Estimated by a model fitted to DFT

Q: What does ML-r2SCAN+rVV10 give for P213 CoSi(100) on Pm-3m TiIr3(100)?
A: The work of separation is 4.56 J/m².

Q: What does ML-r2SCAN+rVV10 give for Fm-3m NbC(100) on I41md TaP(103)?
A: The work of separation is 1.68 J/m².

Q: What does ML-r2SCAN+rVV10 give for trigonal Ti$_{2}$O(10$\bar{1}$0) on top of cubic ScSb(100)?
A: The work of separation is 2.76 J/m².

Q: What does ML-r2SCAN+rVV10 give for cubic Laves phase PrPt$_{2}$(110) on top of B2 TiRe(110)?
A: The work of separation is 4.01 J/m².

Q: What does ML-r2SCAN+rVV10 give for orthorhombic Ti$_{6}$Ge$_{5}$(010) on top of monoclinic BiVO$_{4}$(010) (remark: this method failed a lab check: work of separation)?
A: The work of separation is 1.68 J/m².

Task: estimate the ML-r2SCAN+rVV10 result for NaCl-type LiH(100) on top of orthorhombic SiSe$_{2}$(110).
Answer: work of separation 0.23 J/m²

Task: estimate the ML-r2SCAN+rVV10 result for L21 Co$_{2}$FeAl(110) on top of orthorhombic OsAs$_{2}$(010) (remark: this method failed a lab check: work of separation).
Answer: work of separation 2.98 J/m²

Q: What does ML-r2SCAN+rVV10 give for fcc Pb(111) on top of tetragonal Dy$_{2}$O$_{2}$Te(101) (remark: this method failed a lab check: work of separation)?
A: The work of separation is 0.65 J/m².